Machine-learning estimates, not calculations

Crystal  System  Method  Remark  Transition level below conduction band (-2/-3) [eV]
monoclinic HfO2  Fe replacing a Hf atom next to an Y atom occupying a Hf site  ML-estimated HSE06  shallow levels aren't counted  2.02